A fitted model's guesses:

Crystal  Symmetry  System  Method  Remark  Transition level above valence band (0/-1) [eV]
strontium hydroxide iodide  Pnma, No. 62  Cl atom occupying an O lattice site (Cl_O)  ML-HSE06  further charges may be stable  3.07